Surrogate-model predictions

{"formula": "MgO", "sg": "Fm-3m", "case": "Cl on O's site next to interstitial Cu", "xc": "estimated HSE", "binding energy (positive if they attract) (Cl_O(+1) + Cu_i(+2) → Cl_O–Cu_i(+3)) [eV]": -0.72}
{"formula": "4H-SiC", "case": "complex formed by a Mg substitutional on C and an O substitutional on C", "xc": "ML-estimated HSE", "binding energy (positive if they attract) (Mg_C(0) + O_C(+2) → Mg_C–O_C(+2)) [eV]": 1.42}
{"formula": "m-HfO2", "case": "complex formed by a B substitutional on Hf and a Ti substitutional on Hf", "xc": "estimated HSE", "binding energy (positive if they attract) (B_Hf(-2) + Ti_Hf(-2) → B_Hf–Ti_Hf(-4)) [eV]": -0.3}
{"formula": "hexagonal La2O3", "sg": "P-3m1", "case": "complex formed by a Mg substitutional on La and an interstitial vanadium atom", "xc": "ML-estimated HSE", "binding energy (positive if they attract) (Mg_La(-1) + vanadium_i(+5) → Mg_La–vanadium_i(+4)) [eV]": 1.87}
{"formula": "ZrO2", "sg": "P42/nmc", "case": "In migration by the interstitial mechanism, tetragonal, charge +1", "xc": "ML-estimated r²SCAN", "migration barrier [eV]": 1.39}
{"formula": "zinc-blende InP", "sg": "F-43m", "case": "Te on P's site next to interstitial K", "xc": "ML-predicted HSE", "binding energy (positive if they attract) (between neutral defects) [eV]": -0.33}
{"formula": "diamond cubic Si", "sg": "Fd-3m", "case": "complex formed by P at a substitutional site and an interstitial Co atom", "xc": "ML-estimated HSE", "remark": "shallow levels aren't counted", "transition level above valence band (+1/0) [eV]": 0.85}
{"formula": "wurtzite BeO", "sg": "P63mc", "case": "complex formed by a Cu substitutional on Be and an interstitial Na atom", "xc": "estimated HSE", "remark": "shallow levels aren't counted", "transition level above valence band (0/-2) [eV]": 8.33}
{"formula": "C", "sg": "Fd-3m", "case": "interstitial H next to interstitial vanadium (V, which isn't a vacancy)", "xc": "ML-predicted HSE", "remark": "shallow levels aren't counted", "transition level below conduction band (+1/0) [eV]": 2.08}
{"formula": "2H-WSe2", "sg": "P63/mmc", "case": "complex formed by an O substitutional on Se and an O substitutional on Se", "xc": "ML-estimated HSE", "binding energy (positive if they attract) (Fermi level at the conduction band's bottom) [eV]": 0.16}
{"formula": "ZrHfO4", "sg": "Pc", "case": "Cr diffusing interstitially, ordered ferroelectric, doubly positive", "xc": "estimated r²SCAN", "migration barrier [eV]": 2.38}
{"formula": "ZrSiO4", "sg": "I41/amd", "case": "complex formed by an Al substitutional on Si and a Fe substitutional on Si", "xc": "surrogate HSE", "binding energy (positive if they attract) (Fermi level at the valence band's top) [eV]": 0.24}
{"formula": "alpha-Al2O3", "sg": "R-3c", "case": "complex formed by a B substitutional on Al and a Be substitutional on Al", "xc": "ML-HSE", "remark": "shallow levels aren't counted", "transition level above valence band (+2/+1) [eV]": 0.6}
{"formula": "wurtzite AlN", "sg": "P63mc", "case": "complex formed by an Y substitutional on Al and the Al self-interstitial", "xc": "ML-HSE", "binding energy (positive if they attract) (Y_Al(0) + Al_i(+2) → Y_Al–Al_i(+2)) [eV]": 0.55}
{"formula": "wurtzite GaN", "case": "complex formed by a Cu substitutional on Ga and an interstitial Mn atom", "xc": "estimated HSE", "binding energy (positive if they attract) (Cu_Ga(-1) + Mn_i(+2) → Cu_Ga–Mn_i(+1)) [eV]": 2.99}
{"formula": "InGaZnO4", "sg": "P2/m", "case": "Pt migration by the interstitial mechanism, ordered crystalline, charge 0", "xc": "ML-estimated r²SCAN", "migration barrier [eV]": 1.13}
{"formula": "zinc-blende SiGe", "case": "complex formed by a B substitutional on Ge and a K substitutional on Si, ordered alloy structure", "xc": "ML-predicted HSE", "remark": "shallow levels aren't counted", "transition level above valence band (-1/-2) [eV]": 0.77}
{"formula": "CoSi2", "sg": "Fm-3m", "case": "vacancy-assisted diffusion of substitutional Zr on Si sites, fluorite-type", "xc": "estimated r²SCAN", "migration barrier [eV]": 2.18}
{"formula": "β-Ga2O3", "sg": "C2/m", "case": "complex formed by a Cd substitutional on Ga and a Ti substitutional on Ga", "xc": "ML-estimated HSE", "remark": "shallow levels aren't counted", "transition level above valence band (+2/+1) [eV]": 0.23}
{"formula": "β-Si3N4", "case": "complex formed by a Nb substitutional on Si and an O substitutional on N", "xc": "estimated HSE", "binding energy (positive if they attract) (Nb_Si(0) + O_N(0) → Nb_Si–O_N(0)) [eV]": 1.75}
{"formula": "sphalerite ZnSe", "case": "complex formed by a Ge substitutional on Zn and a Sc substitutional on Zn", "xc": "ML-predicted HSE", "remark": "shallow levels aren't counted", "transition level above valence band (+3/+1) [eV]": 1.04}
{"formula": "tetragonal SrTiO3", "sg": "I4/mcm", "case": "Ba on Sr's site next to P on O's site", "xc": "estimated HSE", "binding energy (positive if they attract) (Ba_Sr(0) + P_O(+3) → Ba_Sr–P_O(+3)) [eV]": -0.07}
{"formula": "GaP", "sg": "F-43m", "case": "Ni migration by the interstitial mechanism, zinc-blende, charge +2", "xc": "ML-predicted r²SCAN", "migration barrier [eV]": 0.84}
{"formula": "Ge", "sg": "Fd-3m", "case": "vacancy-assisted diffusion of substitutional Ca on Ge sites, diamond-cubic, doubly positive", "xc": "surrogate r²SCAN", "migration barrier [eV]": 1.8}
{"formula": "h-BN", "case": "complex formed by a Br substitutional on N and an interstitial vanadium atom", "xc": "estimated HSE", "remark": "shallow levels aren't counted", "transition level below conduction band (+1/0) [eV]": 1.21}
{"formula": "Si2N2O", "sg": "Cmc21", "case": "C on N's site next to S on O's site", "xc": "surrogate HSE", "binding energy (positive if they attract) (between neutral defects) [eV]": 0.14}
{"formula": "cubic Sc2O3", "case": "complex formed by an In substitutional on Sc and an interstitial Mn atom", "xc": "ML-predicted HSE", "remark": "shallow levels aren't counted", "transition level above valence band (-1/-2) [eV]": 5.52}
{"formula": "alpha-quartz SiO2", "sg": "P3221", "case": "complex formed by a Se substitutional on O and an interstitial F atom", "xc": "surrogate HSE", "binding energy (positive if they attract) (Se_O(0) + F_i(-1) → Se_O–F_i(-1)) [eV]": 0.51}
{"formula": "anatase (TiO2)", "case": "complex formed by an interstitial Co atom and an interstitial N atom", "xc": "estimated HSE", "binding energy (positive if they attract) (Co_i(+2) + N_i(-1) → Co_i–N_i(+1)) [eV]": 0.62}
{"formula": "zinc-blende GaSb", "sg": "F-43m", "case": "complex formed by an Al substitutional on Ga and an interstitial F atom", "xc": "surrogate HSE", "binding energy (positive if they attract) (between neutral defects) [eV]": 0.18}
{"formula": "wurtzite ZnO", "case": "complex formed by an interstitial N atom and an interstitial Ni atom", "xc": "ML-predicted HSE", "binding energy (positive if they attract) (N_i(-1) + Ni_i(+1) → N_i–Ni_i(0)) [eV]": 1.27}
{"formula": "bixbyite In2O3", "sg": "Ia-3", "case": "O on In's site next to Si on In's site", "xc": "surrogate HSE", "binding energy (positive if they attract) (between neutral defects) [eV]": 1.58}